Task: estimate the ML-r2SCAN result for the (101) surface of Hf4VC3As2 (space group P-3m1).
Answer: work function φ 4.01 eV

Task: estimate the ML-r2SCAN result for the trigonal Sc$_{2}$Ca$_{2}$Mg(0001) surface (space group P312).
Answer: work function φ 3.03 eV

Task: estimate the ML-r2SCAN+rVV10 with HSE06 band edges result for the CuSe$_{2}$(010) [Pnnm]/LaGaO$_{3}$(001) [Pnma] contact (remark: this method failed a lab check).
Answer: Schottky barrier to the conduction band 3.02 eV

Task: estimate the ML-r2SCAN+rVV10 with HSE06 band edges result for Pm-3m FeRh(110) on Fm-3m RbF(100) (remark: this method failed a lab check).
Answer: Schottky barrier to the conduction band 2.45 eV

Q: What does ML-r2SCAN+rVV10 with HSE06 band edges give for Rh(111) in contact with β-NaFeO2-type LiGaO$_{2}$(100)?
A: The Schottky barrier to the conduction band is 2.04 eV.

Task: estimate the ML-r2SCAN+rVV10 result for P$_{2}$O$_{5}$-doped WO$_{3}$ glass (6.4 mol% P$_{2}$O$_{5}$) (remark: a learned potential made the glass).
Answer: modulus of elasticity 39.2 GPa

Task: estimate the ML-r2SCAN result for monoclinic MgBe$_{2}$Te$_{3}$ (space group Pm).
Answer: high-frequency dielectric constant 6.19

Q: What does ML-r2SCAN give for Cr3Si on Cd2SeTe(110)?
A: The interface energy E$_{int}$ is 2.09 J/m^2.

Q: What does ML-r2SCAN give for Nd2CrCu4IrO8 (space group R-3m)?
A: The bulk modulus K is 152 GPa.

Q: What does ML-r2SCAN with HSE06's shift give for Se$_{53}$Ga$_{25}$Te$_{22}$ glass (remark: a learned potential made the glass; this method failed a lab check)?
A: The predicted optical gap E$_{opt}$ from Tauc extrapolation is 0.97 eV.

Q: What does ML-r2SCAN+rVV10 give for orthorhombic Sr$_{2}$Cu$_{2}$In (space group Immm)?
A: The shear modulus G is 21.2 GPa.

Task: estimate the ML-r2SCAN+rVV10 result for a single aluminum impurity atom in hexagonal C (space group P6$_{3}$/mmc).
Answer: enthalpy of solution from the pure element 6.03 eV

Q: What does ML-r2SCAN+U give for monoclinic K$_{2}$Li$_{3}$CoO$_{4}$ (space group P2$_{1}$)?
A: The CBM effective mass is 39 m_e.

Q: What does ML-r2SCAN+U and HSE06 give for CaFe2(SeO3)4 (space group Cc)?
A: The high-frequency dielectric constant is 3.73.

Task: estimate the ML-r2SCAN+rVV10 result for the tetragonal Li$_{4}$O(100) surface (space group I4$_{1}$/amd).
Answer: γ$_{surf}$ 0.53 J/m^2

Task: estimate the ML-r2SCAN result for cubic Sc$_{3}$Ni$_{8}$Si$_{4}$ (space group Fm$\bar{3}$m).
Answer: Drude plasma energy ħΩ_p 2.17 eV